| Compound | Functional | Remark | Result |
|---|---|---|---|
| Re₃Be/Al₂O₃ stack, with 7 interfacial O atoms per nm² | ML-DFT-r2SCAN | a learned potential made the glass; this method failed a lab check | eWF 4.99 eV |
| amorphous In65Zn19Ga9Ag7 oxide | ML-r2SCAN+rVV10 | a learned potential made the glass | density (d) 6.61 g/cm3 |